Machine-learning estimates, not calculations

* ScAl3(110) on top of tetragonal HfO2(100): surrogate r²SCAN+rVV10 (remark: this method failed a lab check: work of separation) W_sep 1.6 J m-2
* ZrTe(11-20) on top of Na2O(111): surrogate r²SCAN+rVV10 (remark: this method failed a lab check: work of separation) W_sep 1.27 J m-2
* Sr-terminated orthorhombic perovskite-structured SrSnO3(010) with a CoAl(110) overlayer: surrogate r²SCAN+rVV10 (remark: this method failed a lab check: a work of adhesion's change between two substrates) W_sep 0.97 J m-2
* Mo2C(101) on top of KNO3(11-20): surrogate r²SCAN+rVV10 (remark: this method failed a lab check: work of separation) W_sep 1.29 J m-2
* C2/m Ni3Sn4(100) on Fm-3m SrS(100): surrogate r²SCAN+rVV10 (remark: this method failed a lab check: work of separation) W_sep 1.26 J m-2
* VB(010) on top of GaSb(110): surrogate r²SCAN+rVV10 (remark: this method failed a lab check: work of separation) W_sep 2.91 J m-2
* I4/mcm Mo2B(211) on P4/mmm TiAlN2(110) [rock salt (100)]: surrogate r²SCAN+rVV10 W_sep 2.54 J m-2
* C49-structured ZrSi2(001) with a K(110) overlayer: surrogate r²SCAN+rVV10 (remark: this method has passed no lab check, and failed one on pairs that react) W_sep 0.87 J m-2